Estimates from a network trained on simulations for known or invented materials (not calculations).

According to ML-TASK, BeS [C2] has an estimated band gap of 4.62 eV.

According to ML-r²SCAN, Ca7LaMn7Rh7 [R3] has an estimated band gap of 0.00 eV.

According to ML-r2SCAN+rVV10, Rh3TlPbSe2 [R-3m] has an estimated band gap of 0.00 eV.

According to ML-r²SCAN, Mg14InSb [P-6m2] has an estimated band gap of 0.00 eV.